Estimated by a model fitted to DFT

compound, symmetry, system, method, migration barrier [eV]
polar orthorhombic hafnium dioxide, -, "migration of the Y_Hf–Va_Hf pair, -5 charge state", ML-DFT-r2SCAN, 2.91
rhombohedral lanthanum aluminum oxide, -, "Pd_i migration, +4 charge state", surrogate DFT-r2SCAN, 2.54
diamond-cubic elemental silicon, -, "W_i migration, +1 charge state", surrogate DFT-HSE06, 1.88
rutile titanium(IV) oxide, -, "Fe_i migration, +3 charge state", surrogate DFT-r2SCAN, 1.07
α-quartz silicon(IV) oxide, -, "Cu_i migration, neutral", estimated DFT-HSE06, 0.12
hexagonal lanthanum(III) oxide, -, "migration of the K_La–Va_La pair, -5 charge state", surrogate DFT-r2SCAN, 1.9
BeO, P63mc, "Se migration by the vacancy mechanism, wurtzite, on O's site, paired with a vacancy of O, charge -2", ML-estimated DFT-r2SCAN, 5.58
zinc blende aluminium arsenide, -, "Zr_i migration, neutral", surrogate DFT-HSE06, 1.84
In2O3, Ia-3, "Ta migration by the interstitial mechanism, bixbyite, charge +3", surrogate DFT-HSE06, 1.77
orthorhombic nickel monosilicide, -, migration of the Ga_Si–Va_Si pair, surrogate DFT-r2SCAN, 1.67
SiC, P63mc, "Bi migration by the vacancy mechanism, 4H, on C's site, paired with a vacancy of C, charge +1", ML-predicted DFT-HSE06, 6.13
fluorite-type calcium difluoride, -, "migration of the S_F–Va_F pair, -2 charge state", estimated DFT-r2SCAN, 2.9